Approximate values: calculated results with some random noise added.

In the approximate HSE06 description of a N-on-O substitution (N_{O}) in hafnon (HfSiO4), the donor level (0/+1) below E_c is about 5.64 eV.
System: the Nb–N complex (Nb_{Sn}–N_{O}) in rutile SnO2 (P42/mnm, no. 136); functional: approximate HSE06; donor level (0/+1) below E_c: 1.4 eV.
What does approximate HSE06 give for the transition level (0/+2) below E_c of the As–As complex (As_{C}–As_{C}) in diamond (C) (remark: As_C–As_C(0) has rearranged away from the named sites; the host may rearrange around As_C–As_C(0); As_C–As_C(0) may not be converged)? about 1.9 eV.
At the approximate HSE06 level, the transition level (+2/+4) below E_c for C on N's site next to Mg on Ga's site in wurtzite GaN (P63mc) is 2.9 eV.
At the approximate HSE06 level, the transition level (-4/-3) below E_c for the O–Ti complex (O_{i}–Ti_{Hf}) in polar orthorhombic HfO2 (Pca21, no. 29) is 0.3 eV.
